Machine-learning estimates, not calculations

formula; symmetry; case; functional; binding energy (isolated defects minus complex) for (N_{O}–V_{Si})⁵⁻ from N_{O}⁻ + V_{Si}⁴⁻ [eV]
α-quartz SiO2; P3221; substitutional N on the O site paired with a Si vacancy; ML-HSE; -2.43